Approximate values from a learned model for known or invented materials (not simulated directly):

[ML-r²SCAN] Zn8Si18O47B2 (C2, No. 5): εs = 4.59